junction between β-In₀.₂₅Al₀.₇₅GaO₃ and β-AlGaO₃ grown on β-Al₁.₂₅In₀.₅Ga₀.₂₅O₃(001) by an ML model of a dielectric-dependent hybrid+SOC (remark: this method failed a lab check) → VBM of β-Al₀.₇₅In₀.₂₅GaO₃ relative to β-AlGaO₃ 0.1 eV
SiSe2 (Ibam), Cr on Si's site by ML-r2SCAN+rVV10 with HSE06 band edges (remark: further charges may be stable) → trap level Et − Ev (0/-1) 1.3 eV
junction between Ba₀.₅Sr₀.₅Zr₀.₅Ti₀.₅O₃ and Pb₀.₅Ca₀.₅ZrO₃ grown on LaAl₀.₂₅Sc₀.₇₅O₃(001) by an ML model of a dielectric-dependent hybrid+SOC (remark: this method failed a lab check) → CBM of Ca₀.₅Pb₀.₅ZrO₃ relative to Ba₀.₅Sr₀.₅Zr₀.₅Ti₀.₅O₃ 1.2 eV
Zr₂Ga/gallium phosphide (100) stack by ML-r2SCAN with HSE06 band edges (remark: this method failed a lab check) → n-type Schottky barrier 1.0 eV
trirutile zinc antimonate (100) contacted by hexagonal titanium(0001), coincidence cell 3 by ML-r2SCAN+rVV10 with HSE06 band edges (remark: this method failed a lab check) → n-type Schottky barrier -0.6 eV
In₃ZnF₅ (#140) by ML-r²SCAN → effective mass of holes 1.2 m_e
LaSc₂Sb₃ (#139) by ML-HSE06 → predicted band-gap energy 0.0 eV
cubic HoTl(110)/orthorhombic dimolybdenum carbide (010) by ML-r2SCAN+rVV10 (remark: this method failed a lab check) → interface separation energy 3.4 J/m²